{"compound": "Ac₂ZrO₅ (actinium zirconium oxide)", "space_group": "No. 62", "method": "ML-r2SCAN+rVV10", "estimated energy gap [eV]": 4.16}